ML-r²SCAN+rVV10 with HSE06 band edges predicts that Mn<sub>5</sub>Ge<sub>3</sub>(0001) on top of MgIn<sub>2</sub>S<sub>4</sub>(100) (remark: this method failed a lab check) has a Schottky barrier to the conduction band of 0.37 eV.

ML-r²SCAN+rVV10 predicts that the 1L-SnSe<sub>2</sub>/Ir(111) interface has a rigid work of separation of 2.80 J/m^2.